- (11-20)-oriented Sn3 Zn1 Zr5 surface (space group No. 193): ML-r2SCAN work function Φ 4.1 eV
- InRuRhSi2 (space group I-4m2), (001) surface: ML-r2SCAN work function Φ 3.8 eV
- CoIr6B3 (space group P63mc), (21-30) surface: ML-r2SCAN work function Φ 5.1 eV
- (301)-oriented Rh1 Sb2 surface (space group No. 82): ML-r2SCAN work function Φ 4.7 eV
- (010)-oriented Au1 Ba2 Se1 surface (space group No. 63): ML-r2SCAN+rVV10 work function Φ 2.3 eV
- (11-20)-oriented C4 Ta1 Ti1 W2 surface (space group No. 166): ML-r2SCAN work function Φ 4.2 eV
- (102)-oriented Be3 Ni2 Rh1 surface (space group No. 123): ML-r2SCAN work function Φ 4.7 eV
- (11-23)-oriented Au1 O1 Sr1 surface (space group No. 187): ML-r2SCAN work function Φ 3.1 eV
- (010)-oriented Ce1 Pd4 Si2 surface (space group No. 65): ML-r2SCAN work function Φ 2.9 eV
- (010)-oriented Al1 Co1 Ga1 surface (space group No. 47): ML-r2SCAN work function Φ 4.5 eV
- (114)-oriented Mo3 Sc1 surface (space group No. 123): ML-r2SCAN work function Φ 3.6 eV
- (100)-oriented Ge51 Ir3 Pb4 Pd3 surface (space group No. 59): ML-r2SCAN work function Φ 4.6 eV